Estimates for ideal, clean interfaces

Calculations on a cubic Fe4N (111)/orthorhombic RuGa2 (001) junction with ML-r²SCAN+rVV10 (remark: this method failed a lab check: work of separation) yield an ideal work of separation (W_sep) of 3.99 J m-2.

Calculations on a film of Li (110) on tetragonal zirconia-type HfO2 (101) with ML-r²SCAN+rVV10 (remark: this method failed a lab check: a work of adhesion's change between two substrates) yield a separation work of 1.36 J m-2.

Calculations on a cubic ZrRh3 (111)/hexagonal SrAg5 (11-21) junction with ML-r²SCAN+rVV10 yield an ideal work of separation (W_sep) of 2.64 J m-2.

With ML-r²SCAN+rVV10, we obtain for a film of Ti (0001) on TiSi (210) (remark: this method has passed no lab check, and failed one on pairs that react) a separation work of 3.84 J m-2.

With ML-r²SCAN+rVV10, we obtain for a hexagonal Sr3GaN3 (0001)/cubic Li2Se (111) junction an ideal work of separation (W_sep) of 1.19 J m-2.

With ML-r²SCAN+rVV10, we obtain for an orthorhombic ScGe (010)/hexagonal Re (10-11) junction an ideal work of separation (W_sep) of 3.87 J m-2.

Calculations on a trigonal Ta2C (01-11)/tetragonal Mo3B2 (100) junction with ML-r²SCAN+rVV10 yield an ideal work of separation (W_sep) of 4.38 J m-2.

With ML-r²SCAN+rVV10, we obtain for an orthorhombic CaSnO3 (010)/tetragonal AgAuF4 (100) junction an ideal work of separation (W_sep) of 1.19 J m-2.

Calculations on a hexagonal Hf5Al3N (10-11)/orthorhombic TiGe2 (111) junction with ML-r²SCAN+rVV10 yield an ideal work of separation (W_sep) of 3.12 J m-2.

With ML-r²SCAN+rVV10, we obtain for a cubic Cu3Au (111)/hexagonal WN (0001) junction an ideal work of separation (W_sep) of 4.24 J m-2.

Calculations on Im-3m Mo(110) on P21/m HfS3(001) with ML-r²SCAN+rVV10 (remark: this method failed a lab check: work of separation) yield an ideal work of separation (W_sep) of 3.04 J m-2.

With ML-r²SCAN+rVV10, we obtain for Pm-3m NbRh3(100) on Pm-3n Mo3Si(110) an ideal work of separation (W_sep) of 5.09 J m-2.

With ML-r²SCAN+rVV10, we obtain for a trigonal SiO2 (01-11)/cubic Rb2O (100) junction an ideal work of separation (W_sep) of 0.86 J m-2.

Calculations on a cubic Laves phase YPt2 (110)/orthorhombic GdAlO3 (001) junction with ML-r²SCAN+rVV10 (remark: this method failed a lab check: work of separation) yield an ideal work of separation (W_sep) of 2.24 J m-2.

With ML-r²SCAN+rVV10, we obtain for a film of Re (0001) on NiGe (210) (remark: this method has passed no lab check, and failed one on pairs that react) a separation work of 3.21 J m-2.

Calculations on Ti(0001) on NaCl(110) (rock salt structure) with ML-r²SCAN+rVV10 (remark: this method failed a lab check: a work of adhesion's change between two substrates) yield a separation work of 0.87 J m-2.